Calculated results with some random noise added

Q: What does approximate HSE06 give for Mg on Hf's site next to Ta on Hf's site in HfO2 in Pca21 (remark: some electrons of Mg_Hf–Ta_Hf(-5) may be the host's own; Mg_Hf–Ta_Hf(-5) may not be converged; some electrons of Ta_Hf(-3) may be the host's own)?
A: The binding energy (positive if they attract) (Mg_Hf(-2) + Ta_Hf(-3) → Mg_Hf–Ta_Hf(-5)) is -0.92 eV.